InP(001) contacted by Pt3Pb by ML-r²SCAN with HSE06 band edges (remark: this method failed a lab check) => electron barrier 0.4 eV
TaMoN on SiGe(110) by ML-r²SCAN with HSE06 band edges (remark: this method failed a lab check) => electron barrier 0.7 eV
OsB2 on Ge(111) by ML-r²SCAN with HSE06 band edges (remark: this method failed a lab check) => electron barrier 0.6 eV
ZnO(10-10) contacted by VPd3 by ML-r²SCAN with HSE06 band edges (remark: this method failed a lab check) => electron barrier -0.1 eV
CdTe(001) contacted by Pt7Cu by ML-r²SCAN with HSE06 band edges (remark: this method failed a lab check) => electron barrier 0.4 eV
Ga2AsP(110) contacted by RuSb by ML-r²SCAN with HSE06 band edges (remark: this method failed a lab check) => electron barrier 1.2 eV
F-terminated diamond(001) contacted by Ti2AlC by ML-r²SCAN with HSE06 band edges (remark: this method failed a lab check) => electron barrier 1.0 eV
AlGaSb2(001) contacted by NbC by ML-r²SCAN with HSE06 band edges (remark: this method failed a lab check) => electron barrier 0.4 eV
6H-SiC(0001) contacted by MoNi3 by ML-r²SCAN with HSE06 band edges (remark: this method failed a lab check) => electron barrier 1.3 eV
Si(110) contacted by V3Pd by ML-r²SCAN with HSE06 band edges (remark: this method failed a lab check) => electron barrier 0.5 eV
ZnO(10-10) contacted by Zr3Si2 by ML-r²SCAN with HSE06 band edges (remark: this method failed a lab check) => electron barrier -0.2 eV
diamond(110) contacted by YZn12 by ML-r²SCAN with HSE06 band edges (remark: this method failed a lab check) => electron barrier 4.2 eV